Estimates from a network trained on simulations:

According to ML-DFT (r2SCAN), orthorhombic Gd<sub>7</sub>VO<sub>4</sub>Se<sub>8</sub> (Pbam, no. 55) has a hole effective mass m<sub>p</sub>* of 10 m₀.
At the ML-r2SCAN+rVV10 level, Ba3TiAs4 (Pnma) shows a hole effective mass m<sub>p</sub>* of 0.9 m₀.
According to ML-r2SCAN+rVV10, monoclinic Tl<sub>2</sub>SiOSe<sub>2</sub> (C2/m, no. 12) has a hole effective mass m<sub>p</sub>* of 0.7 m₀.
According to ML-r2SCAN+rVV10, monoclinic ordered Rb<sub>0.2</sub>K<sub>0.8</sub>Cl (C2/m, no. 12) has a hole effective mass m<sub>p</sub>* of 5 m₀.
At the ML-DFT (r2SCAN) level, monoclinic KPO<sub>3</sub> (P2<sub>1</sub>/c, no. 14) shows a hole effective mass m<sub>p</sub>* of 20 m₀.
At the ML-DFT (r2SCAN) level, triclinic GdSiGeBiO<sub>7</sub> (P-1, no. 2) shows a hole effective mass m<sub>p</sub>* of 4 m₀.
According to ML-r2SCAN+U, monoclinic Ba<sub>2</sub>Bi<sub>2</sub>O<sub>5</sub> (Cm, no. 8) has a hole effective mass m<sub>p</sub>* of 1.6 m₀.
At the ML-r2SCAN+rVV10 level, Rb2ZnGeSe4 (I-42m) shows a hole effective mass m<sub>p</sub>* of 1.3 m₀.
At the ML-DFT (r2SCAN) level, monoclinic SrY<sub>2</sub>F<sub>8</sub> (C2/m, no. 12) shows a hole effective mass m<sub>p</sub>* of 6 m₀.
According to ML-DFT (r2SCAN), trigonal Cs<sub>2</sub>TeCl<sub>6</sub> (P31c, no. 159) has a hole effective mass m<sub>p</sub>* of 3 m₀.
According to ML-DFT (r2SCAN), rhombohedral Lu<sub>3</sub>GaO<sub>6</sub> (R-3, no. 148) has a hole effective mass m<sub>p</sub>* of 4 m₀.
At the ML-DFT (r2SCAN) level, Ga3O4F (C2/m) shows a hole effective mass m<sub>p</sub>* of 4 m₀.